Properties predicted by machine learning (not first-principles results):

compound	symmetry	case	theory	remark	result
Pd<sub>2</sub>Cu<sub>4</sub>Al<sub>21</sub>La<sub>3</sub>Ca<sub>6</sub>	R-3m, no. 166	-	ML-r²SCAN	-	predicted band gap 0.00 eV
crystalline W<sub>3</sub>Ta gate on a-ZrO<sub>2</sub>	-	-	ML-r²SCAN	a learned potential made the glass	work of adhesion W<sub>ad</sub> for rigid separation 3.49 J/m^2
Y<sub>2</sub>O<sub>4</sub>	C2/m, no. 12	O-site Cl (Cl<sub>O</sub>)	ML-HSE06	further charges may be stable	E(+1/0) - E<sub>VBM</sub> 2.25 eV
BaTiO<sub>3</sub>(010) (Amm2)/MoTe<sub>2</sub>(0001) (P6<sub>3</sub>/mmc) interface	-	-	ML-r2SCAN+rVV10 with HSE06 band edges	-	valence band step from MoTe<sub>2</sub> to BaTiO<sub>3</sub> -1.98 eV